ML estimates for known or invented materials (not calculations)

Task: estimate the ML-r2SCAN+rVV10 result for Fm-3m KCl(110) on Fd-3m ZnAl2O4(110) (remark: this method failed a lab check).
Answer: work of separation 0.70 J/m²

Task: estimate the ML-r2SCAN+rVV10 result for the cubic HfN(100)/hexagonal Pm(0001) interface (remark: this method failed a lab check).
Answer: work of separation 2.23 J/m²

Q: What does ML-r2SCAN+rVV10 give for the tetragonal MgF₂(110)/tetragonal Tb₂O₂Te(101) interface (remark: this method failed a lab check)?
A: The work of separation is 0.69 J/m².

Task: estimate the ML-r2SCAN+rVV10 result for the cubic ZrOS(110)/trigonal MgBr₂(0001) interface (remark: this method failed a lab check).
Answer: work of separation 0.22 J/m²